La2NbO5 [No. 12]; ML-PBEsol+U (remark: without LO-TO splitting); top zone-centre optical mode 735 cm^-1
monolayer WSe2 on In(101); ML-r2SCAN+rVV10; work of adhesion W_adh for rigid separation 0.39 J/m^2
KNaSe4SiZn [No. 125], at 300 K; ML-r2SCAN+rVV10; isotopically pure κ_ph 1.42 W m-1 K-1
AgAu2H4LiO4(10-1) slab [No. 1]; ML-r2SCAN+rVV10; surface energy 0.48 J/m^2
B3Co9Ge9Sr6Zn10 [No. 29]; ML-r²SCAN; Drude plasma energy ħΩ_p 1.80 eV
C9GaRe12Sn2W3 [No. 160]; ML-HSE; predicted E_g 0.00 eV
WGe2–ZnS(001) interface; ML-r²SCAN; interface energy per unit area 1.41 J/m^2
Y5Si3(0001)/Ag(111) junction; ML-r2SCAN+rVV10 (remark: this method failed a lab check); work of separation per unit area 2.10 J/m^2
AlCNbTi2(001) slab [No. 123]; ML-r²SCAN; E_vac − E_F 3.98 eV
amorphous Sc0.8Tm0.2O1.29N0.14 on GaN; ML-r2SCAN with hybrid band edges (remark: a learned potential made the glass; this method failed a lab check; 4f levels left out); electron tunneling barrier 1.49 eV
Sc3Au2Al4 [P4/mmm]; ML-r²SCAN; Drude plasma energy ħΩ_p 3.40 eV
single-layer α-In2Se3 (tetrahedral In down)/Al(110); ML-r2SCAN+rVV10; work of adhesion W_adh for rigid separation 0.71 J/m^2
AgP3 [No. 204], Ga_P, in the growth that favours it most; ML-r2SCAN with HSE06 band edges (remark: further charges may be stable); defect formation energy with E_F halfway between the VBM and CBM 0.76 eV
Ta4W3Ru [Im-3m], (110) surface; ML-r²SCAN; surface energy 3.15 J/m^2
Al9BBeO16 [No. 160]; ML-r2SCAN+U and HSE06; high-frequency dielectric constant ε_∞ 2.89
melt-quenched amorphous Mg27S34Se39; ML-r²SCAN (remark: a learned potential made the glass); static dielectric constant 9.7
a-Ti0.75Ge0.25; ML-r2SCAN with HSE06's shift (remark: a learned potential made the glass; this method failed a lab check); predicted optical band gap E_g from the Tauc plot 2.88 eV
Ag2BeGeS4(112) slab [No. 121]; ML-r²SCAN; surface energy 0.43 J/m^2
Ce2GaPtS7Sr2(120) slab [No. 4]; ML-r²SCAN; surface energy 0.62 J/m^2
amorphous Co89B7Al4; ML-r²SCAN (remark: a learned potential made the glass); formation energy relative to the pure elements 0.07 eV/atom
AgBiKRb [No. 38]; ML-r2SCAN+rVV10, quasi-harmonic to first order; mean linear thermal expansion coefficient at 300 K from r2SCAN 26.8 ppm/K
As2Ga2Zn [No. 166]; ML-HSEsol; predicted E_g 0.00 eV
Pnma TiSi(210) on R-3m Sb2Te3(0001); ML-r2SCAN+rVV10 (remark: this method failed a lab check); work of separation per unit area 0.67 J/m^2
PrRhSn(20-21) slab [No. 189]; an ML model of the study of adsorption in HSE06+D4 (starting from r2SCAN's structures); energy change on oxygen adsorption using the HSE06 hybrid functional with Grimme's D4 dispersion -1.18 eV
Ge7Pb8PdSe16(11-1) slab [No. 8]; ML-r²SCAN; surface energy 0.24 J/m^2
MoO6Y2Zn [No. 2]; ML-r2SCAN+U; predicted E_g 1.61 eV
melt-quenched amorphous Hf0.72Si0.17Al0.11O1.945; ML-r2SCAN+rVV10 (remark: a learned potential made the glass); Young's modulus 134 GPa
MgS0.8125Se0.0625Te0.125/MgS heterostructure, coherently strained to (110)-oriented GaAs; ML-HSE06+SOC (remark: this method failed a lab check); CBM of the second layer relative to the first layer 0.06 eV
two-layer RhNiTe4 slab; ML-r2SCAN+rVV10 (remark: this method failed a lab check); separation energy per unit area 0.743 J/m^2
SrMnO3(111)/AlInN2(010) [wurtzite (10-10)] junction; ML-r2SCAN+rVV10 (remark: this method failed a lab check); work of separation per unit area 1.96 J/m^2
CH4CsN3 [Pnma], (101) surface, from the bulk band edges; ML-r²SCAN; IP 4.46 eV
Au2Zn6Mn [P-3m1], neutral Au vacancy, Au-rich; ML-r²SCAN; defect formation energy 1.07 eV